Estimates from a network trained on simulations for possibly hypothetical materials.

Formula	Space group	Theory	Energy of cohesion [eV per atom]
InAuCl3	I4/mmm	ML-r2SCAN+rVV10	2.85
Pt4PdZnP	P4/mmm	ML-r²SCAN	5.03
Zr3Ti2Ru3NO5	P2/m, monoclinic	ML-r²SCAN	6.82
CdMgGa3As3Se2	Cmc21, orthorhombic	ML-r²SCAN	3.14
Mg6Al2FeBi6Pd	C2/m	ML-r²SCAN	2.66
ZnIn3Fe8Po3	Pm-3	ML-r²SCAN	3.28
BeIn2GeN4	C2221, orthorhombic	ML-r²SCAN	4.26
CrMnP	F-43m, cubic	ML-r²SCAN	3.74
ZrMgO4	P-1	ML-r²SCAN	5.86
Y2Zn3Fe2	Cmmm, orthorhombic	ML-r²SCAN	3.29
Ba3Al7Si3	P-6m2, hexagonal	ML-r²SCAN	3.76
Ba6AgZn2P	R3, rhombohedral	ML-r²SCAN	2.52
KPbPS4	P21/m, monoclinic	ML-r2SCAN+rVV10	3.64
Ti3MoGa4	Pmn21, orthorhombic	ML-r²SCAN	4.29
Li3Mg7Sc3Ni	R-3m	ML-r²SCAN	2.43
Hf4Nb2C3As3	C2/c	ML-r²SCAN	6.88
ZnTe2	P21/c, monoclinic	ML-r2SCAN+rVV10	2.45
CaZn4Ge12	Im-3	ML-r²SCAN	3.21
Mn4InAlC2	P-6m2, hexagonal	ML-r²SCAN	4.38
CaMg2S3	I4/mmm	ML-r2SCAN+rVV10	4.36
CaY2PN4F	I4/mcm, tetragonal	ML-r²SCAN	5.76
AgGaAl2Sb2Se2	P-4m2, tetragonal	ML-r2SCAN+rVV10	3.50
Mg2ZrSc20In6Co3B8	P4/nmm	ML-r²SCAN	4.72
Ca4Cu2Ni8As3S3	P-4m2, tetragonal	ML-r²SCAN	4.26